Surrogate-model predictions for known or invented materials (not simulated directly)

| formula | theory | remark | work of interfacial separation [J m-2] |
|---|---|---|---|
| R-3c TeO3(0001) on Cmcm CaPtO3(010) | ML-r2SCAN+rVV10 | this method failed a lab check | 3.23 |
| bcc Ra(110)/cubic HfN(100) junction | ML-r2SCAN+rVV10 | this method failed a lab check | 0.82 |